amorphous Fe8HfGe
functional: ML-DFT-r2SCAN
remark: a learned potential made the glass; the modulus is about 15% above a fully relaxed glass's
Young's modulus: 133 GPa

amorphous Ta27Si52Al10B11
functional: ML-DFT-r2SCAN
remark: a learned potential made the glass; the modulus is about 15% above a fully relaxed glass's
Young's modulus: 156 GPa

amorphous La-H (28 at.% H, balance La, 2.253 g/cm3)
functional: ML-r2SCAN+rVV10
remark: a learned potential made the glass
Young's modulus: 42.0 GPa

amorphous P-N-S (10 at.% N and 7 at.% S, balance P, 3.321 g/cm3)
functional: ML-r2SCAN+rVV10
remark: a learned potential made the glass
Young's modulus: 191 GPa

amorphous Ni4N (2.277 g/cm3)
functional: ML-r2SCAN+rVV10
remark: a learned potential made the glass
Young's modulus: 144 GPa

amorphous silicon calcium magnesium boron oxide (Ca/(Si+Ca+Mg+B) = 0.3, Mg/(Si+Ca+Mg+B) = 0.11, B/(Si+Ca+Mg+B) = 0.08)
functional: ML-r2SCAN+rVV10
remark: a learned potential made the glass
Young's modulus: 71 GPa

amorphous Te-Se-Zn (4 at.% Se and 3 at.% Zn, balance Te)
functional: ML-r2SCAN+rVV10
remark: a learned potential made the glass
Young's modulus: 19.2 GPa

amorphous N-H-Zr (23 at.% H and 20 at.% Zr, balance N, 2.405 g/cm3)
functional: ML-r2SCAN+rVV10
remark: a learned potential made the glass
Young's modulus: 162 GPa